Estimates, from a fitted model

For each compound: ML-estimated elastic modulus [GPa]; ML-estimated bulk modulus [GPa]; ML-estimated volume per atom [Å³]
Te₀.₀₈Ta₀.₉₂: 193, 180, 18.6
FeLu: 106, 88, 18.7
Mg₂.₉₈Y₀.₀₂Sb₂: 40.2, 38.6, 26
Fe₀.₉₈₃Co₀.₂₀₀₇Ni₁.₈₀₆₃Mn₀.₀₀₉: 205, 181, 11.4
Ba₀.₀₁Na₀.₉₉: 4.67, 6.5, 40
Fm-3m Ti0.6V0.4C: 476, 255, 9.9
DyPSe₄: 41.6, 35.7, 26
P63/mmc Ta0.33Fe0.335Al0.3015Ge0.0335: 258, 203, 14.2